V7FeAg7SrCl48 (#12) by ML-HSE06 hybrid DFT → estimated band gap 0.2 eV
Mo3Nb4Ti (#229) by ML-HSE06 hybrid DFT → estimated band gap 0.0 eV
C9H15YO12 (Cc) by ML-HSE06 hybrid DFT → estimated band gap 6.0 eV
Tl3KBr6 (#14) by ML-HSE06 hybrid DFT → estimated band gap 2.3 eV
FeCs2GeS4 (#8) by ML-HSE06 hybrid DFT → estimated band gap 2.7 eV
Ga4MnZnS8 (#5) by ML-HSE06 hybrid DFT → estimated band gap 3.4 eV
BaB3F12 (#176) by ML-HSE06 hybrid DFT → estimated band gap 0.0 eV
HgLi2SiSe2S2 (#42) by ML-HSE06 hybrid DFT → estimated band gap 2.5 eV